Estimates, from a fitted model

Columns: ML-estimated refractive index; ML-estimated band gap [eV]; ML-estimated heat of formation [eV/atom]; ML-estimated bulk modulus B [GPa]; ML-estimated low-frequency dielectric constant
lanthanum gallium garnet: 1.94, 4.25, -2.85, 140, 15.3
LiAlH2CO5 (Imma, orthorhombic): 1.55, 7.20, -2.07, 48, 5.7
CsGaTiTe4: 2.94, 0.96, -0.82, 15, 11.5
AgLi2PO4: 1.67, 4.15, -2.20, 75, 7.5
CsGd(WO4)2: 2.01, 4.40, -2.69, 90, 12.8
Ag2F6InNa: 1.53, 3.84, -2.14, 52, 9.0
Sr2TiSnSe6: 3.16, 0.63, -1.39, 47, 30.5
GdCu3(OH)6Br3: 1.90, 2.41, -1.30, 40, 7.4